Neither calculated nor measured, every value below is a machine-learned model's estimate of what the named method would find. Some random noise has been added.

With exchange and correlation described by surrogate HSE06, the binding energy (energy released when two neutral defects form a neutral pair) for the Ge_Ga substitutional defect with an extra H atom between lattice sites as its nearest neighbour in GaP (F-43m) is 0.8 eV.
Result for a pair of adjacent defects in bulk 2H-MoS2 comprising Cr substituting for Mo and Nb on the Mo sublattice, surrogate HSE06 level, complex binding energy (sum of the two neutral formation energies minus that of the neutral pair): about 0.1 eV.
Estimated pair dissociation energy (energy needed to split the neutral pair into isolated neutral defects) for interstitial vanadium adjacent to interstitial Cr in θ-Al2O3 (surrogate HSE06): 2.7 eV.
For reference, the surrogate HSE06 pair dissociation energy (energy needed to split the neutral pair into isolated neutral defects) for one Re atom in place of a host In atom and an extra Co atom between lattice sites on neighbouring sites in zinc-blende InP is about 1.4 eV.
The entry for substitutional W on the In site adjacent to an empty Ga lattice site in In0.5Ga0.5As, with In and Ga in alternate (001) planes (the real alloy is mostly random) records the surrogate HSE06 pairing energy (isolated neutral defects minus neutral pair, positive if bound) as 0.7 eV.
